Neural-network predictions.

Mn$_2$NiGa$_6$ (Pbam, No. 55) by ML-r2SCAN → interband imaginary permittivity ε″ at 0.5 eV 58
RbDyS$_2$ (R$\bar{3}$m, No. 166), substitutional Zr on the Dy site, in the growth limit that most favours this defect by ML-r2SCAN+rVV10 with HSE06 band edges (remark: further charges may be stable) → energy of formation for net charge 0 with the electron chemical potential at the VBM 0.43 eV